Learned estimates of DFT results (not simulated directly)

## C16H28Cl2Pt [P-1]
ML-HSE06 hybrid DFT results
estimated band gap: 4.11 eV

## BiRb2Cs4As [P-6m2], T/K = 300
ML-r2SCAN+rVV10 results
isotopically pure lattice thermal conductivity: 0.36 W/mK

## amorphous SiO2/HfO2 with an oxide layer of 50% Sr and 50% Na
ML-r2SCAN meta-GGA results
remark: a learned potential made the glass; this method failed a lab check; the HfO2 is largely crystalline
threshold voltage shift ΔVth: -1.416 V

## amorphous Si41C21H21N17 at 2.366 g/cm³
ML-r2SCAN+rVV10 results
remark: a learned potential made the glass
ΔEf: -0.24 eV per atom

## NaCl(110) covered by Au(001)
ML-r2SCAN+rVV10 results
remark: this method failed a lab check
work of separation (WoS): 0.51 J/m2

## trinickel boride [Pnma]
ML-r2SCAN meta-GGA results
bulk modulus B: 249 GPa

## Mo2Nb4Cs2O17(0001) surface [P-3m1]
ML-r2SCAN meta-GGA results
ionization potential: 6.30 eV

## ordered In1.5Al0.5O3 [Ia-3], O vacancy diffusion, ion charge: -2, path: the easiest
ML-r2SCAN on a learned potential's paths results
activation barrier for hopping: 0.90 eV